Machine-learning estimates, not calculations

Calculations on a Ca<sub>4</sub>Sb<sub>2</sub>O(001)/RuTe<sub>2</sub>(100) stack with surrogate r2SCAN+rVV10 yield a work of separation of 0.6 J m⁻². Calculations on a MoC(11-20)/TaTe<sub>2</sub>(20-1) stack with surrogate r2SCAN+rVV10 yield a work of separation of 1.2 J m⁻². With surrogate r2SCAN+rVV10, we obtain for a Pt<sub>2</sub>Si(112)/BAsO<sub>4</sub>(100) stack (remark: this method failed a lab check: work of separation) a work of separation of 0.4 J m⁻². With surrogate r2SCAN+rVV10, we obtain for a Co<sub>2</sub>B(110)/Cu(100) stack a work of separation of 3.6 J m⁻². Calculations on Pm-3n Nb3Au(110) on C2/c Ta6S(10-1) with surrogate r2SCAN+rVV10 yield a work of separation of 5 J m⁻². Calculations on Pt(001) in contact with KCl(001) (rock salt type) with surrogate r2SCAN+rVV10 (remark: this method failed a lab check: a work of adhesion's change between two substrates) yield a work of separation of 0.5 J m⁻². With surrogate r2SCAN+rVV10, we obtain for a TiSe<sub>2</sub>(0001)/YNi<sub>2</sub>(111) stack a work of separation of 2.4 J m⁻². With surrogate r2SCAN+rVV10, we obtain for a SnO<sub>2</sub>(110)/AgBr(100) stack a work of separation of 0.7 J m⁻².